These calculated values have been blurred a little, so none is exact.

The table lists the approximate HSE06 with spin–orbit coupling barrier height for electrons going from In$_{0.0625}$Al$_{0.9375}$Sb to InAs$_{0.9375}$Sb$_{0.0625}$ for In0.0625Al0.9375Sb/InAs0.9375Sb0.0625 on GaSb(001) as about -1.38 eV.
Density functional theory with approximate DFT-r2SCAN puts the relative energy of the most stable configuration found at 3.61 Å separation (q = +1, closest pair set to zero) for the C$_\text{Si}$–N$_\text{C}$ complex in 3C-silicon carbide (F$\bar{4}$3m) at about 0.05 eV.
For Al migration by the vacancy mechanism in W (Im-3m, bcc, on W's site, paired with a vacancy of W), the activation energy for diffusion (E$_a$) expected from approximate DFT-r2SCAN is about 5.4 eV.
The value we adopt for the approximate PBE0 association energy ((Ca$_\text{Al}$–Ge$_\text{Al}$)$^{2-}$ from Ca$_\text{Al}^{-}$ + Ge$_\text{Al}^{-}$, energy cost of separating the pair) of the Ca$_\text{Al}$–Ge$_\text{Al}$ complex in 2H-aluminum nitride is about -0.09 eV.
Note on S substituting for As or P at the In$_{0.5}$Al$_{0.5}$As/InP(001) interface (areal density 1.43 × 10¹⁴ cm⁻²): E$_{seg}$ (relative to bulk In$_{0.5}$Al$_{0.5}$As) with approximate DFT-HSE06 is about -0.1 eV.
We report the approximate r2SCAN (Ansatz, on a learned potential's structure, mesh ang: 32) E$_{seg}$ per defect for a (10-15) grain boundary in Ru with C in hole 1 and C in hole 2 and S for its roomy atom as -1.02 eV.
For the N$_\text{O}$–N$_\text{O}$ complex in rutile germanium dioxide, approximate DFT-HSE06 gives the association energy (Fermi energy at the conduction band edge, energy cost of separating the pair) as -0.71 eV.
The approximate DFT-HSE06 value of the association energy (neutral pair from neutral constituents, energy cost of separating the pair) for the Be$_\text{C}$–Be$_\text{C}$ complex in cubic diamond (carbon) is 3.04 eV.
The approximate r2SCAN+rVV10 with HSE06 band edges value of the barrier height for holes going from BP to InGaN$_2$ for the BP (111)B/InGaN$_2$ (010) [wurtzite (10-10)] heterojunction is about 1.3 eV.
With exchange and correlation described by approximate DFT-HSE06, the association energy (neutral pair from neutral constituents, energy cost of separating the pair) for the C$_\text{O}$–Na$_\text{i}$ complex in low quartz (silica) is 3.66 eV.
When the Bi$_2$O$_2$Se (112)/BP (111)B heterojunction is treated with approximate r2SCAN+rVV10 with HSE06 band edges, the barrier height for holes going from Bi$_2$O$_2$Se to BP is about -0.85 eV.
For Se in hcp Co at 600 K, approximate DFT-r2SCAN gives the segregation energy at the most favourable site as -0.3 eV.
